{"formula": "(100)-oriented Sr7CdS8 surface", "sg": "#6", "xc": "ML-DFT (r2SCAN)", "adsorption energy of S by r2SCAN [eV]": 0.23}